formula, symmetry, system, functional, remark, result
gallium(010)/yttrium orthosilicate (001) (X2 oxyorthosilicate type) stack, -, -, ML-r2SCAN+rVV10 with HSE06 band edges, -, electron barrier 3.02 eV
monolayer bismuth oxychloride supported on Cu₃Au(111), -, -, ML-r2SCAN+rVV10 with HSE06 band edges, this method failed a lab check, electron barrier -0.17 eV
Pd₃In₄Al₄Sc₂Sr₂, #164, -, ML-r2SCAN meta-GGA, -, plasma frequency 3.42 eV
TiAlGe2, P-3m1, -, ML-r2SCAN meta-GGA, -, plasma frequency 3.97 eV
Sn₃Sc, #221, (110) facet, ML-r2SCAN meta-GGA, -, work function 4.04 eV
Si₀.₅₃Al₀.₄₇O₁.₂₈₄N₀.₃₂₁ glass, -, -, ML-r2SCAN+rVV10, a learned potential made the glass, formation energy -2.62 eV/atom
Pd₆Zn₆Zr₁₇, #221, -, ML-r2SCAN meta-GGA, -, shear modulus 43.3 GPa
VCeO₅, #15, -, ML-r2SCAN meta-GGA, -, mean electron mass 22.3 m_e
Mo₃WN₈, #187, -, ML-r2SCAN meta-GGA, -, predicted band gap 0.97 eV
Al2Ga4Cu15, Cmcm, -, ML-r2SCAN meta-GGA, -, plasma frequency 6.42 eV
VAu₃Te₄, #215, -, ML-HSE06 with spin-orbit coupling, -, predicted band gap 1.00 eV
Rh₉Pt₃Ti₄Sc₈, #83, -, ML-r2SCAN meta-GGA, -, predicted band gap 0.00 eV